A fitted model's guesses for real and hypothetical materials (not simulated directly):

* In0.8125Ga0.1875As/Al0.4375Ga0.5625As0.5Sb0.5 on InP(001): ML-HSE06 + spin-orbit coupling predicted second layer's gap 1.33 eV
* Ga₀.₅Al₀.₅As/Al₀.₉₃₇₅Ga₀.₀₆₂₅As₀.₆₈₇₅P₀.₃₁₂₅ interface on GaAs₀.₃₇₅P₀.₆₂₅(001): ML-HSE06 + spin-orbit coupling predicted second layer's gap 1.87 eV